Learned estimates of DFT results (not first-principles results)

When the monoclinic Ag2CdSiTe2S2(100) surface [C2, #5] is calculated with ML-r2SCAN+rVV10, the ionization potential is 5.1 eV.

When the tetragonal Na2MgSiS4(110) surface [I-4, #82] is calculated with ML-DFT-r2SCAN, the ionization potential is 5.6 eV.